Machine-learning estimates for possibly hypothetical materials (not calculations):

CsTlNiF₆ [No. 74] by ML-r²SCAN+U shifted to the HSE06 gap => RI (long-wavelength limit) 1.57
SrCu₃(BO₃)₄ [No. 155] by ML-DFT-r2SCAN => largest gap in the phonon spectrum 199 cm-1
CaIr2Si2 [Fddd] by ML-r²SCAN+rVV10 => net spin moment 0.00 μ_B/atom
Ti₂GaAg₅S₈ [No. 64] by ML-DFT-HSE06 => optical polarizability 55 Å³ per formula unit
praseodymium oxychloride (PrOCl) [No. 129] by ML-r²SCAN+rVV10 => vib. free energy (600 K) -112 meV atom⁻¹
K2P4O11 [C2/m] by ML-DFT-r2SCAN => hydrostatic pressure coefficient of the energy gap 89 meV/GPa
Sr2Sn4Sb2As3Ru2 [P4mm] by ML-DFT-r2SCAN => minimum plasma energy ħω_p 1.6 eV
K₃Na₉Te₂O₄ [No. 2] by ML-r²SCAN + spin-orbit coupling => bandgap (r2SCAN, SOC included) 1.9 eV